## Ti3TaN (Pm)
ML-r2SCAN results
K_0: 175 GPa

## BaPd2O3 (Cmmm)
ML-r2SCAN results
K_0: 113 GPa